Estimated by a model fitted to DFT

hexagonal Be(0001)/orthorhombic ZrPtGe(101) interface; surrogate r²SCAN+rVV10; interfacial work of separation 3.19 J/m^2
rhombohedral NaInSe2(01-12)/tetragonal Sr4P2O(101) interface; surrogate r²SCAN+rVV10; interfacial work of separation 0.56 J/m^2
B2 TiRe(100)/cubic AgCl(100) interface; surrogate r²SCAN+rVV10 (remark: this method failed a lab check: work of separation); interfacial work of separation 2.29 J/m^2
orthorhombic TiGe2(010)/tetragonal CoGa3(111) interface; surrogate r²SCAN+rVV10; interfacial work of separation 2.11 J/m^2
tetragonal BaNb7O9(001)/tetragonal TiSb2(110) interface; surrogate r²SCAN+rVV10; interfacial work of separation 1.03 J/m^2
B2 HoRh(100)/cubic MgPd(110) interface; surrogate r²SCAN+rVV10; interfacial work of separation 2.96 J/m^2
Au(001) on a RhSi(110) substrate; surrogate r²SCAN+rVV10 (remark: this method has passed no lab check, and failed one on pairs that react); interfacial work of separation 2.54 J/m^2
I4/mcm Mo2B(211) on Im-3m Li(110); surrogate r²SCAN+rVV10; interfacial work of separation 2.28 J/m^2
trigonal ZrTe2(0001)/orthorhombic ZrGe2(010) interface; surrogate r²SCAN+rVV10; interfacial work of separation 1.06 J/m^2
cubic ScAs(100)/bcc Ta(100) interface; surrogate r²SCAN+rVV10; interfacial work of separation 2.67 J/m^2
Os(0001) on a Ta-terminated tungsten carbide-type TaN(0001) substrate; surrogate r²SCAN+rVV10 (remark: this method has passed no lab check, and failed one on pairs that react); interfacial work of separation 6.7 J/m^2
Im-3m Na(100) on I4/mcm CuAl2(211); surrogate r²SCAN+rVV10; interfacial work of separation 1.08 J/m^2
trigonal ZrTe2(0001)/hexagonal GaN(10-10) interface; surrogate r²SCAN+rVV10 (remark: this method failed a lab check: work of separation); interfacial work of separation 0.43 J/m^2
rhombohedral RbHoS2(11-20)/tetragonal Dy2O2Te(101) interface; surrogate r²SCAN+rVV10; interfacial work of separation 0.85 J/m^2
Zn(0001) on a Ti-terminated Ti5Si3(0001) substrate; surrogate r²SCAN+rVV10 (remark: this method has passed no lab check, and failed one on pairs that react); interfacial work of separation 3.01 J/m^2
orthorhombic RuAs2(001)/β-Zr2N2S(0001) interface; surrogate r²SCAN+rVV10; interfacial work of separation 1.58 J/m^2
Im-3m Fe(110) on R-3m NaInSe2(11-20); surrogate r²SCAN+rVV10 (remark: this method failed a lab check: work of separation); interfacial work of separation 1.88 J/m^2
P4/nmm PbClF(001) on Fm-3m K2SiF6(111); surrogate r²SCAN+rVV10; interfacial work of separation 0.19 J/m^2
Fm-3m LiBr(100) on Pnma NaMgF3(101); surrogate r²SCAN+rVV10; interfacial work of separation 0.65 J/m^2
orthorhombic W2C(111)/cubic RhSi(110) interface; surrogate r²SCAN+rVV10; interfacial work of separation 3.83 J/m^2
P-3m1 Li2CeP2(10-11) on Pmn21 Cu3PSe4(010); surrogate r²SCAN+rVV10; interfacial work of separation 0.81 J/m^2
B2 TbMg(100)/rhombohedral Fe2O3(10-11) interface; surrogate r²SCAN+rVV10 (remark: this method failed a lab check: work of separation); interfacial work of separation 4.03 J/m^2
orthorhombic AlInN2(100) [wurtzite (11-20)]/perovskite GdScO3(001) interface; surrogate r²SCAN+rVV10; interfacial work of separation 2.75 J/m^2
Fd-3m YIr2(111) on Pm-3m YAg(110); surrogate r²SCAN+rVV10; interfacial work of separation 2.89 J/m^2
Pd(001) on TaN-ended Ta2N(11−21) (ε-Fe2N structure); surrogate r²SCAN+rVV10 (remark: this method has passed no lab check, and failed one on pairs that react); interfacial work of separation 4.65 J/m^2
tetragonal MnGa(001)/hexagonal CuAlO2(10-10) interface; surrogate r²SCAN+rVV10 (remark: this method failed a lab check: work of separation); interfacial work of separation 1.94 J/m^2
tetragonal Co2B(101)/cubic TiN(100) interface; surrogate r²SCAN+rVV10; interfacial work of separation 2.36 J/m^2
Pm-3m TiRu(110) on Immm V3B4(001); surrogate r²SCAN+rVV10; interfacial work of separation 4.96 J/m^2
fcc Ag(100)/cubic CdF2(111) interface; surrogate r²SCAN+rVV10 (remark: this method failed a lab check: work of separation); interfacial work of separation 0.71 J/m^2
orthorhombic LaRh(001)/CsCl-type NdCd(100) interface; surrogate r²SCAN+rVV10; interfacial work of separation 2.21 J/m^2
cubic SiGe(110)/PbFCl-type NdOCl(001) interface; surrogate r²SCAN+rVV10; interfacial work of separation 0.35 J/m^2
α2-Ti3Al(0001)/orthorhombic Sr2Ta2O7(010) interface; surrogate r²SCAN+rVV10 (remark: this method failed a lab check: work of separation); interfacial work of separation 1.87 J/m^2